Near room temperature, the ML-estimated E_g^dir of Cd2Si is 1.22 eV.